Estimates for ideal, clean interfaces

{"compound": "Cmcm Pd₃S(111)/Im-3m Na(100)", "method": "ML-estimated r2SCAN+rVV10", "work of separation [J/m²]": 1.6}
{"compound": "Fm-3m Al(100)/Amm2 KNbO₃(010)", "method": "ML-estimated r2SCAN+rVV10", "remark": "this method failed a lab check: work of separation", "work of separation [J/m²]": 1}
{"compound": "Nb₂C(01−12)–Ru(0001) interface", "method": "ML-estimated r2SCAN+rVV10", "remark": "this method has passed no lab check, and failed one on pairs that react", "work of separation [J/m²]": 4.3}
{"compound": "Pm-3m YZn(100) on I4/mmm Gd2BiO2(101)", "method": "ML-estimated r2SCAN+rVV10", "work of separation [J/m²]": 2.4}
{"compound": "P6₃mc Ru₇B₃(10-10)/P2₁/c La₂SiO₅(10-1)", "method": "ML-estimated r2SCAN+rVV10", "remark": "this method failed a lab check: work of separation", "work of separation [J/m²]": 1.5}
{"compound": "Ibam SiS₂(110)/F-43m CuBr(100)", "method": "ML-estimated r2SCAN+rVV10", "work of separation [J/m²]": 0.3}
{"compound": "P6₃mc PbI₂(0001)/Pnma La₂TiO₅(100)", "method": "ML-estimated r2SCAN+rVV10", "work of separation [J/m²]": 0.3}
{"compound": "P6₃/mcm Zr₅Al₃C(10-10)/P2₁/c Pt₅Se₄(001)", "method": "ML-estimated r2SCAN+rVV10", "work of separation [J/m²]": 2.8}
{"compound": "CuAu(101) on N-ended Ta2N(11−21) (ε-Fe2N structure)", "method": "ML-estimated r2SCAN+rVV10", "remark": "this method has passed no lab check, and failed one on pairs that react", "work of separation [J/m²]": 2}
{"compound": "P-3m1 Co₂AlSi₂(11-20)/Pnma CaSnO₃(100)", "method": "ML-estimated r2SCAN+rVV10", "remark": "this method failed a lab check: work of separation", "work of separation [J/m²]": 1.7}
{"compound": "C2/m TaTe₂(20-1)/R-3m TlBiS₂(10-14)", "method": "ML-estimated r2SCAN+rVV10", "remark": "this method failed a lab check: work of separation", "work of separation [J/m²]": 0.4}
{"compound": "TaSi₂(0001)–Ce(001) interface", "method": "ML-estimated r2SCAN+rVV10", "remark": "this method has passed no lab check, and failed one on pairs that react", "work of separation [J/m²]": 3.1}